| compound | space group | theory | result |
|---|---|---|---|
| Ni₄Se | Fdd2, #43 | ML-r2SCAN meta-GGA | plasma frequency 2.31 eV |
| HfMg₂Cu₄Ge₄ | Immm, #71 | ML-HSE06 hybrid DFT | predicted band gap 0.00 eV |
| Ti₆Co₃Mo₃N₁₆ | Pmn2₁, #31 | ML-r2SCAN meta-GGA | plasma frequency 1.22 eV |
| MgGeN₂(010) | Pna2₁, #33 | an ML model of the study of adsorption in HSE06 (starting from r2SCAN+rVV10's structures) | O adsorption energy (HSE06) 1.92 eV |